MgZnAsO$_{4}$F [#15]
functional: ML-r2SCAN shifted to the HSE06 gap
threshold energy for direct absorption of 1 per micrometer: 5.78 eV

PtCs$_{2}$TlO$_{2}$ [#58]
functional: ML-r2SCAN shifted to the HSE06 gap
threshold energy for direct absorption of 1 per micrometer: 1.50 eV

Ni$_{2}$SrF$_{6}$ [#12]
functional: ML-r2SCAN shifted to the HSE06 gap
threshold energy for direct absorption of 1 per micrometer: 6.61 eV

CdFe2O(BO3)2 [P-1]
functional: ML-r2SCAN+U shifted to the HSE06 gap
threshold energy for direct absorption of 1 per micrometer: 4.04 eV

RaSiF6 [R-3]
functional: ML-r2SCAN shifted to the HSE06 gap
threshold energy for direct absorption of 1 per micrometer: 9.88 eV

Sc$_{9}$As$_{2}$PO$_{18}$ [#1]
functional: ML-r2SCAN+rVV10 shifted to the HSE06 gap
threshold energy for direct absorption of 1 per micrometer: 4.94 eV

SrTeS3 [Pna2_1, No. 33]
functional: ML-r2SCAN+rVV10 shifted to the HSE06 gap
threshold energy for direct absorption of 1 per micrometer: 2.14 eV

Bi$_{4}$Se$_{3}$O$_{3}$ [#26]
functional: ML-r2SCAN shifted to the HSE06 gap + SOC
threshold energy for direct absorption of 1 per micrometer: 1.45 eV

La$_{3}$POCl$_{4}$ [#140]
functional: ML-r2SCAN shifted to the HSE06 gap
threshold energy for direct absorption of 1 per micrometer: 2.55 eV

CuGdSSe [#129]
functional: ML-r2SCAN shifted to the HSE06 gap
threshold energy for direct absorption of 1 per micrometer: 2.10 eV

CsNaSnS3 [Im-3m, No. 229]
functional: ML-r2SCAN+rVV10 shifted to the HSE06 gap
threshold energy for direct absorption of 1 per micrometer: 3.22 eV

Cs$_{3}$B$_{12}$H$_{12}$Br [#166]
functional: ML-r2SCAN shifted to the HSE06 gap
threshold energy for direct absorption of 1 per micrometer: 6.21 eV